Surrogate-model predictions for real and hypothetical materials (not first-principles results).

* GaAu2MgY4 (No. 176): ML-r²SCAN bulk modulus 68 GPa
* CoFeSc6Si6 (No. 8): ML-r²SCAN bulk modulus 112 GPa
* Zr8C5 (No. 156): ML-r²SCAN bulk modulus 151 GPa
* Pt2In3 (P63/mmc): ML-r²SCAN bulk modulus 117 GPa
* Ta3TlC (Pm-3m): ML-r2SCAN+rVV10 bulk modulus 220 GPa
* Zn4P7S12F (P-1): ML-r²SCAN bulk modulus 18.5 GPa
* Bi2Y4BaSbP2 (No. 11): ML-r²SCAN bulk modulus 57 GPa
* PdNb3Ti6 (No. 11): ML-r²SCAN bulk modulus 133 GPa